Source of all values: a machine-learned model estimating the named method's output, not calculations or measurements. Some random noise has been added.

The estimated r2SCAN prediction for the dopant segregation energy (best interface site relative to the semiconductor interior, negative if the interface is preferred) of the Pt interstitial at the plane of contact between amorphous Al2Hf2O7 and Si(001) (remark: an idealized interface; a learned potential made the glass) is -0.8 eV.
The dopant segregation energy (best interface site relative to the semiconductor interior, negative if the interface is preferred) that estimated r2SCAN assigns to an extra B atom between lattice sites at the plane of contact between CoSi2 and SiGe(110) (remark: an idealized interface) is -2.3 eV.
In this work, the bulk-to-interface transfer energy (dopant energy at the best interface site minus that in the semiconductor) for the Ge_Si substitutional defect in the interfacial region of Zn/Si(110) (remark: an idealized interface) at the estimated r2SCAN level is 0.0 eV.
For a system consisting of Nb at an interstitial site at the interface between Ni3Ge and Si(111) (remark: an idealized interface), the estimated r2SCAN best-site segregation energy (interface minus semiconductor interior) is -1.9 eV.
